Estimated by a model fitted to DFT

| Crystal | Functional | Remark | Result |
|---|---|---|---|
| P-3m1 PtSe2(0001) on Cmcm HfGe2(010) | estimated r2SCAN+rVV10 | - | work of separation per unit area 1.23 J/m² |
| Tl(0001)/rock salt-structured LiF(001) interface | estimated r2SCAN+rVV10 | this method failed a lab check: a work of adhesion's change between two substrates | interface separation energy 0.29 J/m² |